Surrogate-model predictions

[ML-r²SCAN+rVV10] Mo5Si3(101) [I4/mcm]/HoMg(110) [Pm-3m]: separation work = 3 J/m^2